Machine-learning estimates for real and hypothetical materials:

ML-r2SCAN meta-GGA run on Y2GaGe (space group Amm2) finished: g(E_F) = 0.469 per eV per atom